Properties predicted by machine learning for real and hypothetical materials:

Calculations on trigonal Co5 F14 O2 Sr2 (space group P3c1) with ML-hybrid DFT (HSE06) yield a predicted band gap of 2.16 eV.
Calculations on Co2Y5 (space group P63/mmc) with ML-DFT (r2SCAN) yield a mean linear CTE at 300 K of 10.9 ×10⁻⁶ K⁻¹.
With ML-r2SCAN+U, we obtain for hexagonal Ag6 Hf4 Ni5 O21 (space group P63/mmc) (at 300 K) a κ_lat without phonon-isotope scattering of 3.8 W m-1 K-1.
With ML-hybrid DFT (HSE06), we obtain for Tm2Sc7MoO16 (space group P321) a high-frequency dielectric constant ε∞ of 4.28.
Calculations on hexagonal Hf1 Rh6 Si4 (space group P-6m2) with ML-DFT (r2SCAN) yield a ΔEf of -0.96 eV per atom.
With ML-r2SCAN, quasi-harmonic to first order, we obtain for orthorhombic C4 Sb1 Ti6 (space group Cmcm) a mean linear thermal expansion coefficient at 300 K from r2SCAN of 6.9 ×10⁻⁶ K⁻¹.
With ML-r2SCAN with HSE06 band edges, we obtain for In incorporated on the Sn sublattice (InSn) in tetragonal O18 Ra9 Sn4 (space group P4/m) (remark: further charges may be stable) a (0/-1) thermodynamic transition level above the valence band edge of 0.77 eV.
Calculations on the (010) orthorhombic As1 Mg1 Sc1 Te1 surface (space group Pmn21) with ML-r2SCAN+rVV10 yield a VBM depth below vacuum of 5.29 eV.
With an ML model of the study of a defect (r2SCAN, against HSE06's band edges), we obtain for interstitial Cu (Cu_i) in tetragonal Pd1 Se1 (space group P42/mbc) (remark: further charges may be stable) an E_form (mid-gap Fermi level, growth conditions favoring the defect) of 0.06 eV.
With ML-r2SCAN+rVV10, we obtain for Ca2MgAs2P4 (space group P41) a hole mass of 1.25 m0.
Calculations on a dilute Sb solute in Au (space group Fm-3m) with ML-DFT (r2SCAN) yield an enthalpy of solution from the pure element of 0.60 eV.
Calculations on Na2HgO2(001) (I4/mmm)/BaI2(100) (Pnma) with ML-r2SCAN+rVV10 with HSE06 band edges yield a valence band lineup (Na2HgO2 measured from BaI2) of 2.18 eV.
Calculations on the (111) surface of SrIrO4 (space group Pbcm) with an ML model of the study of adsorption in HSE06+D4 (starting from r2SCAN's structures) yield an E_ads of COOH (HSE06+D4) of -1.36 eV.
With ML-r2SCAN+U, we obtain for tetragonal Co2 F8 Mn1 (space group I-42m) a hole mass of 7.8 m0.
With ML-r2SCAN+rVV10 with HSE06 band edges, we obtain for PdS2 monolayer in contact with HfSiS (remark: this method failed a lab check) a barrier height ΦBn of 0.76 eV.
Calculations on a neutral Ni vacancy in YbNiAl2 (space group Cmcm) (Ni-rich) with ML-DFT (r2SCAN) yield an E_form of 1.94 eV.